Predictions of a model fitted to DFT for possibly hypothetical materials.

Within ML-DFT-r2SCAN, Sr₅Zn₂Sn₁₀Ir₄Pt₂ (space group C222, No. 21) is found to have a cohesive energy of 4.25 eV/atom.
LuSi₇Tc₈P₈W₈ (space group Pm, No. 6) was studied in ML-DFT-r2SCAN, where its cohesive energy equals 6.06 eV/atom.
Ba₄Ca₂Nd₃Nb₃O₁₈ (space group Pnma, No. 62) was studied in ML-DFT-r2SCAN, where its cohesive energy equals 6.48 eV/atom.
Mn₄Al₁₅Zn₂Ni₆Pd₃ (space group P3̄m1, No. 164) was studied in ML-DFT-r2SCAN, where its cohesive energy equals 4.15 eV/atom.
Ta₄Nb₄Fe (space group I4/mmm, No. 139) was studied in ML-DFT-r2SCAN, where its cohesive energy equals 6.91 eV/atom.
Within ML-DFT-r2SCAN, La₂Ti₄Zn₃N₃ (space group C2/c, No. 15) is found to have a cohesive energy of 4.91 eV/atom.
Y₂GaGe₃ (space group P3̄m1, No. 164) was studied in ML-DFT-r2SCAN, where its cohesive energy equals 4.44 eV/atom.
Within ML-DFT-r2SCAN, Hf3Ti9Zn12Ga4Cu8 (space group R3m) is found to have a cohesive energy of 3.65 eV/atom.
Within ML-DFT-r2SCAN, HfZrCl8 (space group C2) is found to have a cohesive energy of 4.35 eV/atom.
BePt₄In (space group Cmcm, No. 63) was studied in ML-DFT-r2SCAN, where its cohesive energy equals 5.27 eV/atom.
Hf₁₇N₂O (space group Cm, No. 8) was studied in ML-DFT-r2SCAN, where its cohesive energy equals 6.78 eV/atom.
AgPtSbO₆ (space group P3̄1c, No. 163) was studied in ML-DFT-r2SCAN, where its cohesive energy equals 3.85 eV/atom.